* Na2BeAl3GaTe6 (P1): ML-r2SCAN+rVV10 shear modulus 15.2 GPa
* Zn2GaPN4 (Pc): ML-r2SCAN+rVV10 shear modulus 110 GPa
* La3AuO4 (P4/mmm): ML-r²SCAN shear modulus 28.0 GPa
* Tl2MgSiS4 (P3m1): ML-r²SCAN shear modulus 11.4 GPa
* ordered MgGeAs1.5P0.5 (C2): ML-r²SCAN shear modulus 30.8 GPa
* Li3Mn5Ni5Ge5 (Pmmn): ML-r²SCAN shear modulus 54 GPa
* NaLi2TaSe4 (P-42m): ML-r²SCAN shear modulus 4.34 GPa
* Ni2CuGa (I4/mmm): ML-r²SCAN shear modulus 73 GPa
* W3Te2Si4 (I4/mmm): ML-r2SCAN+rVV10 shear modulus 58 GPa
* La3Sn2S3 (I4/mmm): ML-r2SCAN+rVV10 shear modulus 38.8 GPa
* Si2O3(OH)2 (C2): ML-r2SCAN+rVV10 shear modulus 23.3 GPa
* Ta3SN2 (P63/mmc): ML-r²SCAN shear modulus 151 GPa
* MnFeIn2O6 (R3m): ML-r2SCAN+U shear modulus 68 GPa
* Ba16Ta5N19 (P-1): ML-r²SCAN shear modulus 23.5 GPa
* ErCuAl (P-62m): ML-r²SCAN shear modulus 46.7 GPa
* Ce2ZrO6 (Pbcn): ML-HSE06 shear modulus 66 GPa